Machine-learning estimates, not calculations

Formula, Space group, System, Method, Result
diamond-cubic Ge, -, Zn_Ge substitution paired with interstitial N, ML-HSE06, charge-neutral pair binding energy 1.35 eV
monoclinic ZrO2, -, Ag_Zr-H_i complex, estimated HSE06, energy gain upon Ag_Zr(-1) + H_i(+1) → Ag_Zr–H_i(0) 0.84 eV
InGaZnO4, P2/m, "As on Ga's site next to Zr on In's site, an ordered alloy", surrogate HSE06, binding energy for E_F pinned at the conduction band's bottom 0.15 eV
4H-SiC, -, complex of the Fe_i defect and Si at a site normally held by C at nearest-neighbour separation, ML-HSE06, pair binding energy at total charge 0 0.35 eV
cubic Y2O3, Ia-3, Hf_Y-Mg_Y complex, ML-predicted HSE06, binding energy with pair and constituents neutral 4.64 eV
2H-MoS2, P63/mmc, V_S-N_i pair, ML-predicted HSE06, neutral complex dissociation energy 2.09 eV
zinc-blende InP, -, nearest-neighbor pair of a Zr_In substitution and substitutional S on the P sublattice, surrogate HSE06, Fermi-level-dependent binding energy at mid-gap -0.43 eV
HfZrO4, Pc, "Al at a site normally held by Hf and W substituting for Zr on neighbouring sites, an ordered alloy", ML-estimated HSE06, fixed-charge binding energy (q = +1) 0.71 eV
fluorite CeO2, -, Ge_Ce-Mg_Ce pair, ML-predicted HSE06, binding energy of the pair in charge state 0 0.72 eV
α-quartz SiO2, -, F_O substitution paired with K in place of one Si atom, estimated HSE06, stabilization energy of the pair in F_O(+1) + K_Si(-1) → F_O–K_Si(0) 3.75 eV
β-Ga2O3, C2/m, Re-on-Ga substitution and substitutional Ti on the Ga site side by side, ML-predicted HSE06, binding energy (positive if they attract) (Re_Ga(+1) + Ti_Ga(+1) → Re_Ga–Ti_Ga(+2)) -0.31 eV
2H-AlN, -, Ga at a site normally held by Al next to the H interstitial, surrogate HSE06, binding energy for all-neutral constituents -0.02 eV